Values estimated by a neural network

Crystal  Symmetry  Theory  Remark  Result
YCuNi$_{3}$Au  No. 44  ML-r2SCAN  -  Drude plasma energy ħΩ_p 3.6 eV
LaP(100) contacted by tetragonal MoO$_{2}$(001)  -  ML-r²SCAN+rVV10 with HSE06 band edges  this method failed a lab check  E$_{c}$ − E$_{F}$ at the interface -0.2 eV